Machine-learning estimates, not calculations

Au(111) on SiO2(101) (α-cristobalite structure) was studied in ML-predicted r2SCAN+rVV10 (remark: this method failed a lab check: a work of adhesion's change between two substrates), where its work of separation equals 0.3 J/m². Pm-3m TmMg(100) on I-42m Cu2CdGeTe4(001) was studied in ML-predicted r2SCAN+rVV10 (remark: this method failed a lab check: work of separation), where its work of separation equals 2.5 J/m². Within ML-predicted r2SCAN+rVV10, a Co2MnSi(110)/Pd7Se4(100) junction is found to have a work of separation of 2.8 J/m². Within ML-predicted r2SCAN+rVV10, a ZrB12(100)/Bi2Te3(0001) junction (remark: this method failed a lab check: work of separation) is found to have a work of separation of 0.7 J/m².